According to ML-r2SCAN meta-GGA, V$_4$Y$_3$AcO$_{16}$ in C222, orthorhombic has a dE_g/dP of 6 meV/GPa.
According to ML-r2SCAN meta-GGA, ordered Cd$_{0.5}$Zn$_{0.5}$S in Pmn2$_1$, orthorhombic has a dE_g/dP of 41 meV/GPa.
At the ML-r²SCAN+rVV10 level, Cs2NiSe2 in Ibam shows a dE_g/dP of -17 meV/GPa.
According to ML-r²SCAN+rVV10, IrSiS3 in P-31m has a dE_g/dP of -97 meV/GPa.
At the ML-r²SCAN+U level, Ni$_5$Se$_4$O$_{16}$ in P$\bar{1}$, triclinic shows a dE_g/dP of 16 meV/GPa.
According to ML-r²SCAN+U, ZnNa$_4$TeO$_6$ in P$\bar{1}$, triclinic has a dE_g/dP of 55 meV/GPa.
According to ML-r2SCAN meta-GGA, Zn$_4$B$_6$O$_{12}$S in I$\bar{4}$3m, cubic has a dE_g/dP of 41 meV/GPa.
According to ML-r²SCAN+rVV10, N$_{10}$H$_{18}$O$_{10}$Ca in P$\bar{1}$, triclinic has a dE_g/dP of -37 meV/GPa.
At the ML-r2SCAN meta-GGA level, Ta$_4$Na$_2$O$_{11}$ in R$\bar{3}$c, rhombohedral shows a dE_g/dP of 18 meV/GPa.
At the ML-r2SCAN meta-GGA level, MgCa$_2$BaF$_8$ in P2/m, monoclinic shows a dE_g/dP of 61 meV/GPa.
According to ML-r²SCAN+U, SnZrNiO$_6$ in P2$_1$2$_1$2, orthorhombic has a dE_g/dP of 15 meV/GPa.
According to ML-r²SCAN+rVV10, CoRe(NH$_3$)$_6$(SCN)$_6$ in P$\bar{1}$, triclinic has a dE_g/dP of -27 meV/GPa.
According to ML-r2SCAN meta-GGA, SrAuTeO6 in C2 has a dE_g/dP of 1 meV/GPa.
At the ML-r2SCAN meta-GGA level, Th$_2$Zn$_6$Y$_2$O$_6$S$_7$ in P$\bar{4}$m2, tetragonal shows a dE_g/dP of 22 meV/GPa.
According to ML-r2SCAN meta-GGA, Ca$_2$CuO$_6$H$_6$ in P2$_1$/c, monoclinic has a dE_g/dP of -9 meV/GPa.
According to ML-r²SCAN+rVV10, SnAlInO$_4$ in P1, triclinic has a dE_g/dP of -43 meV/GPa.
According to ML-r²SCAN+rVV10, Si$_3$H$_{14}$FSn$_2$InN$_2$O$_7$ in P$\bar{1}$, triclinic has a dE_g/dP of -107 meV/GPa.
According to ML-r²SCAN+U, SrNiCoLu$_3$O$_{12}$ in R3, rhombohedral has a dE_g/dP of -2 meV/GPa.
At the ML-r²SCAN+rVV10 level, Ti$_2$H$_{18}$N$_8$O$_8$As$_2$ in P$\bar{1}$, triclinic shows a dE_g/dP of -36 meV/GPa.
At the ML-r2SCAN meta-GGA level, NaLaGeO4 in Pnma shows a dE_g/dP of 41 meV/GPa.
According to ML-r2SCAN meta-GGA, Zr$_2$N$_2$Se in P6$_3$/mmc, hexagonal has a dE_g/dP of 0 meV/GPa.
At the ML-r²SCAN+U level, SnSc$_2$ZnO$_6$ in P1, triclinic shows a dE_g/dP of 26 meV/GPa.
At the ML-r²SCAN+U level, Sr2InFe4SbO12 in P21212 shows a dE_g/dP of -3 meV/GPa.
According to ML-r²SCAN+rVV10, Sr$_5$As$_4$ in Cmce, orthorhombic has a dE_g/dP of -37 meV/GPa.
At the ML-r²SCAN+rVV10 level, MnMo2S6 in P-6m2 shows a dE_g/dP of -40 meV/GPa.
According to ML-r2SCAN meta-GGA, BaAsF$_7$ in P2$_1$/m, monoclinic has a dE_g/dP of -25 meV/GPa.
According to ML-r2SCAN meta-GGA, PdCaSr$_3$O$_6$ in R$\bar{3}$c, rhombohedral has a dE_g/dP of 10 meV/GPa.
At the ML-r²SCAN+rVV10 level, HgCdTe2 in P4/n shows a dE_g/dP of -52 meV/GPa.
According to ML-r2SCAN meta-GGA, Mn$_2$NO$_3$ in I4/m, tetragonal has a dE_g/dP of -17 meV/GPa.
According to ML-r²SCAN+U, Ce$_2$Sb$_2$O$_7$ in Fd$\bar{3}$m, cubic has a dE_g/dP of -11 meV/GPa.
According to ML-r2SCAN meta-GGA, Ta$_3$Mg$_2$Nd$_3$O$_{14}$ in R$\bar{3}$m, rhombohedral (remark: 4f levels left out) has a dE_g/dP of 7 meV/GPa.
According to ML-r²SCAN+U, STiGeO$_6$ in P$\bar{4}$m2, tetragonal has a dE_g/dP of 18 meV/GPa.